amorphous Zr19S26Se30Ga25 was studied in ML-r2SCAN with HSE06's shift (remark: a learned potential made the glass; this method failed a lab check), where its predicted Tauc gap equals 2.0 eV.
Within ML-r2SCAN+rVV10 with HSE06 band edges, LiOH (001) (P4/nmm) on Si (110) (Fd-3m), fit 2 is found to have a valence-band offset (film minus the substrate) of -1.0 eV.
Nb(110) on PbWO4(001) (scheelite structure) was studied in ML-r2SCAN+rVV10 with HSE06 band edges, where its electron barrier height equals 1.2 eV.
melt-quenched amorphous B70N6H24 (at.%, ρ = 2.025 g/cm³) was studied in ML-DFT-r2SCAN (remark: a learned potential made the glass), where its low-frequency dielectric constant equals 11.
The (010) surface of Sm4HgS2 [Cmcm] was studied in ML-r2SCAN+rVV10, where its surface energy γ equals 1.2 J/m^2.
the Ta2PtC (01-15) surface [No. 166] was studied in ML-RPBE, where its RPBE ΔE_ads(*H) equals -0.7 eV.
Cu3SiO2(PaO4)2 [P21/m] (at 300 K) was studied in ML-DFT-r2SCAN, where its k_L (no isotope scattering) equals 2.5 W/m-K.
Ba3Al10GeO20 [No. 12] was studied in ML-r2SCAN+U, where its predicted electronic band gap equals 5.0 eV.
Within ML-DFT-r2SCAN, Sm2O2(CO3) [C2/c] is found to have a bulk modulus of 128 GPa.
Within ML-r2SCAN+rVV10, melt-quenched amorphous (Ta2O5)0.39(Ga2O3)0.39(La2O3)0.22 (remark: a learned potential made the glass) is found to have an energy of formation of -2.9 eV per atom.
Within ML-HSE06 + spin-orbit coupling, AlAsSb (Sb fraction 0.375)/AlP, pseudomorphic on InP(001) (remark: this method failed a lab check) is found to have a valence-band offset (first layer minus the second layer) of 0.6 eV.
Within ML-r2SCAN+rVV10, Ba2N3ZnBi4 [P-4m2] is found to have a predicted electronic band gap of 0.0 eV.